ML estimates for known or invented materials (not first-principles results):

When Pr3AsSe5Cl2 (Cc) is calculated with ML-DFT (r2SCAN), the universal anisotropy index is 0.4.

When Sr2Zn5Mo2Pd9Pt (P21/m) is calculated with ML-DFT (r2SCAN), the universal anisotropy index is 0.6.

When V3Mn2Ni (I4/m) is calculated with ML-DFT (r2SCAN), the universal anisotropy index is 0.23.

When Ba2Ni2Zn (C2/c) is calculated with ML-DFT (r2SCAN), the universal anisotropy index is 0.8.